These calculated values have been blurred a little, so none is exact

Crystal  Symmetry  Case  Functional  Remark  Result
alpha-quartz SiO2  P3221  C on O's site next to Zr on Si's site  approximate HSE06  C_O–Zr_Si(+4) has rearranged away from the named sites; C_O–Zr_Si(+4) may not be converged; the host may rearrange around C_O–Zr_Si(+4); a lower state of C_O–Zr_Si(+4) may be missing  stabilization energy of the pair in C_O(+2) + Zr_Si(0) + 2 h⁺ → C_O–Zr_Si(+4) 2.72 eV
4H-SiC  -  Ge on Si's site next to interstitial O  approximate HSE06  -  binding energy evaluated at the conduction band's bottom -0.41 eV
monoclinic HfO2  -  complex of carbon in place of one oxygen atom and a carbon atom occupying an oxygen site  approximate HSE06  a level of C_O–C_O may be missing  binding energy associated with C_O(-1) + C_O(+1) → C_O–C_O(0) 5.33 eV
C  Fd-3m  Si_C-Sn_C complex  approximate HSE06  -  association energy for Si_C(0) + Sn_C(0) → Si_C–Sn_C(0) -3.42 eV
beta-Ga2O3  -  complex of F replacing an O atom and the Ga vacancy  approximate HSE06  v_Ga can rearrange into a lower defect  stabilization energy of the pair in F_O(+1) + v_Ga(0) → F_O–v_Ga(+1) 0.82 eV
wurtzite GaN  -  P_N-Sn_Ga pair  approximate HSE06  -  binding energy with pair and constituents neutral -0.27 eV
α-Al2O3  -  Ca on Al's site next to Zn on Al's site  approximate HSE06  -  binding energy for Ca_Al(-1) + Zn_Al(0) → Ca_Al–Zn_Al(-1) 0.51 eV
monoclinic ZrO2  P21/c  Al on Zr's site next to Sc on Zr's site  approximate HSE06  the host may rearrange around Al_Zr–Sc_Zr(0)  energy lowering upon pairing, Al_Zr(0) + Sc_Zr(0) → Al_Zr–Sc_Zr(0) 1.43 eV